Estimated by a model fitted to DFT

crystal; method; remark; work of separation [J/m²]
barium disilicate (100) [Pnma]/Ba2Bi2O5 (100) [P2_1/c]; ML-r²SCAN+rVV10; -; 0.52
Sr2PdO3 (001) [Immm]/lithium antimonide (111) [Fm-3m]; ML-r²SCAN+rVV10; -; 1.34
gold (111) [Fm-3m]/germanium dioxide (10-11) [P3_121]; ML-r²SCAN+rVV10; this method failed a lab check: work of separation; 1.19
Pm-3m ScPt3(100) on P63/mmc Ru(10-11); ML-r²SCAN+rVV10; -; 4.53
P4mm BaTiO3(100) on P21/c ZnAs2(100); ML-r²SCAN+rVV10; -; 0.56
VNi3 (101) [I4/mmm]/actinium (111) [Fm-3m]; ML-r²SCAN+rVV10; -; 3.48
gallium (100) [Cmce]/barium fluoride (110) [Fm-3m]; ML-r²SCAN+rVV10; this method failed a lab check: work of separation; 0.38
BaCu2O2 (100) [I4_1/amd]/palladium tetrafluoride (100) [Fdd2]; ML-r²SCAN+rVV10; -; 3.36